At the ML-r²SCAN level, Cs1 F8 I1 [#129] shows a hole mass of 13.8 m_e.